ML-r2SCAN predicts that the (101) surface of YAu2Ge2 in I4/mmm has a specific surface energy of 0.79 J/m2.
ML-r²SCAN+U gives the (010) surface of CrF2 in P21/c a specific surface energy of 0.44 J/m2.